Surrogate-model predictions

formula & system & functional & remark & transition level above valence band (+2/0) [eV] \\
\hline
Ge-I & substitutional bismuth dopant complexed with a copper interstitial defect & estimated HSE06 & shallow levels aren't counted & 0.61 \\